Rough figures, taken from calculations and perturbed at random

We ran approximate HSE06 on the B-on-Si substitution immediately neighbouring the V_O defect in hafnon, HfSiO4 and found that its neutral-state association energy is 3.8 eV.
We ran approximate HSE06 on the I-on-Te substitution as a nearest neighbour of the Cd vacancy in zinc-blende CdTe and found that its binding energy with the Fermi level at the valence band's top is 0.46 eV.
When a complex of Si substituting for Sb and the Ga_Sb substitutional defect at nearest-neighbour separation in zinc-blende GaSb is calculated with approximate HSE06 (remark: Ga_Sb(0) may not be converged), the binding energy (positive if they attract) (Fermi level at the valence band's top) is 0.18 eV.
When the first-neighbour pair formed by the S-on-C substitution and S at a site normally held by C in diamond is calculated with approximate HSE06, the pair binding energy at total charge -2 is 3.02 eV.
We ran approximate HSE06 on the fluorine vacancy beside sodium substituting for calcium in CaF2 (Fm-3m) and found that its binding energy (positive if they attract) (Na_Ca(-1) + v_F(0) → Na_Ca–v_F(-1)) is -0.03 eV.
We ran approximate HSE06 on the Mg_Ga-N_O complex in monoclinic Ga2O3 and found that its pair binding energy (Mg_Ga(-1) + N_O(0) → Mg_Ga–N_O(-1)) is -0.05 eV.
When the Ge_Al-S_N pair in wurtzite AlN (P63mc) is calculated with approximate HSE06, the pair binding energy for a Fermi level at the conduction band's bottom is 1.12 eV.
When Al at a Si site next to a Cu interstitial in alpha-quartz SiO2 is calculated with approximate HSE06, the pair binding energy (Al_Si(-1) + Cu_i(+1) → Al_Si–Cu_i(0)) is 0.87 eV.